compound, space group, system, functional, result
Mn₃V₂Si₃, P6₃/m, (303̄1) surface, an ML model of the study of adsorption in HSE06 (starting from r2SCAN's structures), adsorption energy E_ads of OH calculated with the HSE06 hybrid functional -1.46 eV
Sr₂NiO₄, Pnma, "(112) surface, from the bulk band edges", ML-r²SCAN, ionization potential 5.19 eV